{"formula": "LaPt17", "sg": "C2/m", "xc": "ML-r²SCAN", "Poisson ratio": 0.392}
{"formula": "AlGa3Cu2Ag6Ru4", "sg": "P4/mmm", "xc": "ML-r²SCAN", "Poisson ratio": 0.345}